Estimates for ideal, clean interfaces

| compound | theory | remark | W_sep [J/m²] |
|---|---|---|---|
| Fm-3m Ag (100)/P-3m1 AgScSe2 (10-10) | surrogate r²SCAN+rVV10 | this method failed a lab check: work of separation | 1.1 |
| Pm-3m VIr3 (110)/Fm-3m Ag (100) | surrogate r²SCAN+rVV10 | - | 3.2 |
| Cmcm HfGe2(021) on R-3m NaN3(11-20) | surrogate r²SCAN+rVV10 | this method failed a lab check: work of separation | 0.4 |
| P21212 Pd7Se4(010) on Pnma IrSi(011) | surrogate r²SCAN+rVV10 | - | 2.6 |